bilayer ThTe2 by ML-r2SCAN+rVV10 (remark: this method failed a lab check) => separation work 0.255 J/m²
TiNi2Ga on GaSb(100) by ML-DFT (r2SCAN) => γ_int 0.86 J/m²
Cu2HgS3SnTe(001) slab (I4/mmm) by ML-DFT (r2SCAN) => surface formation energy 0.25 J/m²
BiCaO6VZn (P-1) by ML-DFT (r2SCAN) => E_form -2.29 eV/atom
Mg2SiO4 (Pnma) by ML-r2SCAN+U and HSE06 => ε(0) 6.9
non-crystalline Ta–Si–H (56 at.% Ta, 10 at.% Si and 34 at.% H, 1.875 g/cc) by ML-r2SCAN+rVV10 (remark: a learned potential made the glass) => modulus of elasticity 157 GPa
amorphous Si50B42P8 oxide by ML-r2SCAN with HSE06's shift (remark: a learned potential made the glass; this method failed a lab check) => predicted Tauc band gap 8.09 eV
K2ZnGeS4 (I-42m), neutral S vacancy, S-rich by ML-r2SCAN+rVV10 => formation energy 2.25 eV
Hf2Mg3Zr3B2N6 (Pm-3m), Zr and Hf on each other's sites, charge: 0 by ML-DFT (r2SCAN) => formation energy of a close antisite pair -0.33 eV
HfMgO8V2 (P-3m1) by ML-DFT (r2SCAN) => ε(0) 13.4
cubic Si(110)/tetragonal SrS2(112) heterointerface by ML-r2SCAN+rVV10 with HSE06 band edges => valence band offset (film relative to the substrate) 0.65 eV
ZnBGaS4 (I-4) by ML-hybrid DFT (HSE06) => predicted band gap 3.92 eV
InAs0.9375Sb0.0625/HgSe on GaSb(001) by ML-HSE06 with spin–orbit coupling (remark: this method failed a lab check) => conduction band offset (second layer relative to the first layer) -0.41 eV
AlHf2NSi2Ti3 (C2/c) by ML-DFT (r2SCAN) => E_form -1.01 eV/atom
Nb2Se on Cd2SeTe(001) by ML-r2SCAN with HSE06 band edges (remark: this method failed a lab check) => barrier height ΦBn 0.06 eV
non-crystalline In–As–Te–Se (14 at.% In, 3 at.% As, 30 at.% Te and 53 at.% Se) by ML-r2SCAN+rVV10 (remark: a learned potential made the glass) => mass density ρm 5.25 g/cm^3